Machine-learned estimates follow: all values approximate what the named method would give, and none is a calculation or measurement. Some random noise has been added.

The surrogate HSE06 prediction for the interstitial binding energy (relative to the existing neutral cluster and a distant neutral interstitial, positive if bound) of a single B interstitial held at a dopant-vacancy complex of composition Sn4V in Ge (Fd-3m) is about 4.2 eV.
Going by surrogate HSE06, the association energy (energy released on pairing, with all species neutral) for an extra Ag atom between lattice sites next to a single Be atom replacing Zn in zinc-blende ZnSe should be 0.8 eV.
For a single P2BeV defect in Ge, we find the surrogate HSE06 total complex binding energy (summed formation energies of the neutral constituents minus that of the neutral cluster) to be 3.38 eV.
We report the surrogate r2SCAN+rVV10 work of adhesion (energy per area to part the interface into relaxed surfaces, leaving the impurity where the energy is lower) for Pb(111) on Ti-ended Ti5Si3(10-11) (Mn5Si3 structure) with Si at a coverage of 1.08 ML trapped beneath the film (remark: this method has passed no lab check, and failed one on pairs that react) as 1.13 J/m2.
Checked the surrogate HSE06 binding energy (drop in energy from two distant neutral defects to one neutral pair) for F substituting for O adjacent to Hf on the Al sublattice in α-Al2O3 and got 0.3 eV.
[surrogate HSE06] The vacancy-dopant cluster binding energy (amount by which the neutral cluster lies below all its isolated neutral parts) for a cluster of two In and one Bi substituted next to a vacancy in Si is about 5.1 eV.
For the binding energy (drop in energy from two distant neutral defects to one neutral pair) of one Fe atom in an interstitial position and a single Cu atom replacing Hf on neighbouring sites in Hf0.5Zr0.5O2 in hafnia's polar orthorhombic form, with Hf and Zr in alternate (001) planes, surrogate HSE06 yields 5.6 eV.
Evaluating the relaxed film-substrate work of separation for the Ni(001)/Ta-ended ε-TaN-type TaN(0001) boundary decorated with C at a dose of 5.4e14 cm^-2 (remark: this method has passed no lab check, and failed one on pairs that react) with surrogate r2SCAN+rVV10 gives 5.22 J/m².
Next is substitutional B on the Si site in the first coordination shell of the Pd-on-Si substitution in Si3N4, where surrogate HSE06 puts the complex binding energy (sum of the two neutral formation energies minus that of the neutral pair) at 2.2 eV.
Surrogate r2SCAN+rVV10 | orthorhombic perovskite-type LaScO3(001) covered first with an amount of Si equivalent to 2/3 ML and then with RuAl(110) (remark: this method failed a lab check: a work of adhesion's change between two substrates) | relaxed interfacial work of separation | 2.3 J/m²
Note on the Na interstitial directly beside interstitial Mo in bixbyite Y2O3 (remark: all defects neutral): defect-defect binding energy with surrogate HSE06 is 0.3 eV.
The binding energy obtained with surrogate HSE06 for an extra Li atom between lattice sites and Pd occupying one Sr site in adjacent positions in the tetragonal SrTiO3 lattice (remark: all defects neutral) is 2.75 eV.
The surrogate HSE06 neutral-pair binding energy for a single O atom replacing P and Se at a site normally held by P in adjacent positions in the InP (F-43m) lattice is about 0.5 eV.
Here the separation energy per unit area (after relaxation, impurity kept on the side that minimizes the energy) for Mo(110) deposited over 2/3 ML of C on NaCl(110) (rock salt structure) (remark: not checked against measurements) is given by surrogate r2SCAN as 0.32 J/m2.
In the case of the first-neighbour pair formed by the Nb_i defect and substitutional Ru on the Zn site in ZnO (P63mc), the neutral complex binding energy from surrogate HSE06 is 3.5 eV.
Q: What is the surrogate HSE06 neutral-pair binding energy for a defect pair in germanium with the Cr interstitial next to one Ag atom in place of a host Ge atom? A: 1.94 eV.
